Crystal  Symmetry  Case  Functional  Migration barrier [eV]
SrTl3 intermetallic  Im-3m  Tl diffusion via vacancies, path: the easiest  ML-r²SCAN on a learned potential's paths  0.27
RaTa4O11  P6322  O migration by the vacancy mechanism, charge: -2, path: the easiest  ML-HSE06 on a learned potential's paths  0.55
SrZn4O8  P-4m2  Sr migration by the vacancy mechanism, charge: 2, path: the easiest  ML-r²SCAN+U on a learned potential's paths  1.92
ordered Ga0.75Al0.25P  I-42m  Al hopping between interstitial positions, ion charge: 3, path: the easiest  ML-r²SCAN on a learned potential's paths  1.26
BaNiO3 (barium nickel oxide)  P63/mmc  Ba diffusion via vacancies, ion charge: 2, path: the easiest  ML-r²SCAN+U on a learned potential's paths  2.73
Zr2TiAl2In4Ni9  R-3m  Ni diffusion via vacancies, path: the easiest  ML-r²SCAN on a learned potential's paths  1.19
YN3 (yttrium nitride)  I4/mmm  N diffusion via vacancies, path: the easiest  ML-r²SCAN on a learned potential's paths  0.93
Na3PS4  P-421c  P hopping between interstitial positions, ion charge: 2, path: the easiest  ML-HSE06 on a learned potential's paths  0.47
TiNbAl2Ge2 (titanium niobium aluminum germanide)  Amm2  Ge hopping between interstitial positions, path: the easiest  ML-r²SCAN on a learned potential's paths  0.50
Sr3MoO6 (strontium molybdenum oxide)  P21/c  Sr diffusion via vacancies, ion charge: 2, path: the easiest  ML-r²SCAN on a learned potential's paths  0.99
Th2Ta6O19 (thorium tantalum oxide)  P63/mcm  Ta diffusion via vacancies, ion charge: 3, path: the easiest  ML-HSE06 on a learned potential's paths  2.72
CuC5  R-3m  Cu migration by the vacancy mechanism, path: the easiest  ML-r²SCAN on a learned potential's paths  0.97
LaAsC2  P41  La diffusion via vacancies, path: the easiest  ML-r²SCAN on a learned potential's paths  1.86
Ti4CoCu intermetallic  P4/mmm  Ti diffusion via vacancies, path: the easiest  ML-r²SCAN on a learned potential's paths  0.62
Mg6PdO8 (magnesium palladium oxide)  Fm-3m  Mg diffusion via vacancies, ion charge: 2, path: the easiest  ML-HSE06 on a learned potential's paths  0.87
Ba2CuSrO2Po2  P3m1  Cu diffusion via vacancies, path: the easiest  ML-r²SCAN on a learned potential's paths  0.73
Ba4SnO6 (barium tin oxide)  R-3c  Ba diffusion via vacancies, ion charge: 2, path: the easiest  ML-HSE06 on a learned potential's paths  1.34
Ca5(BO3)3Cl  Cm  Ca diffusion via vacancies, ion charge: 2, path: the easiest  ML-r²SCAN on a learned potential's paths  0.91
Ge3N4  R-3m  N hopping between interstitial positions, ion charge: 2, path: the easiest  ML-HSE06 on a learned potential's paths  1.34
Ta3N5  Cmcm  N migration by the interstitial mechanism, charge: 2, path: the easiest  ML-r²SCAN on a learned potential's paths  1.20
Na2Ca3CeSe6 (sodium calcium cerium selenide)  C2/m  Na hopping between interstitial positions, ion charge: 1, path: the easiest  ML-HSE06 on a learned potential's paths  0.34
Na2TiOS2  P21/c  S migration by the vacancy mechanism, charge: 3, path: the easiest  ML-r²SCAN on a learned potential's paths  0.86
Sr2AlTaO6 (strontium aluminum tantalum oxide)  Fm-3m  Sr diffusion via vacancies, ion charge: 2, path: the easiest  ML-r²SCAN on a learned potential's paths  4.36
Sr5Sb3Cl  I4/mcm  Cl diffusion via vacancies, ion charge: -1, path: the easiest  ML-r²SCAN+rVV10 on a learned potential's paths  1.99
AgSn  P63/mmc  Ag migration by the vacancy mechanism, path: the easiest  ML-r²SCAN on a learned potential's paths  0.41
Ce  P63/mmc  Ce hopping between interstitial positions, path: the easiest  ML-r²SCAN on a learned potential's paths  0.07
La2MnScS6 (lanthanum manganese scandium sulfide)  P21/c  La hopping between interstitial positions, ion charge: 1, path: the easiest  ML-HSE06 on a learned potential's paths  1.27
TaCrGa2CoO8  C2/m  Co hopping between interstitial positions, ion charge: 2, path: the easiest  ML-HSE06 on a learned potential's paths  1.10
TaMoN (tantalum molybdenum nitride)  P4/nmm  N diffusion via vacancies, path: the easiest  ML-r²SCAN on a learned potential's paths  3.13
Ca3GeO  Pm-3m  O hopping between interstitial positions, ion charge: -2, path: the easiest  ML-r²SCAN on a learned potential's paths  0.49
Ba2Rb2NiO2Se2  I4/mmm  Rb migration by the interstitial mechanism, charge: 1, path: the easiest  ML-r²SCAN on a learned potential's paths  0.24
LuTaO4  P2/c  Lu migration by the vacancy mechanism, charge: 3, path: the easiest  ML-HSE06 on a learned potential's paths  2.53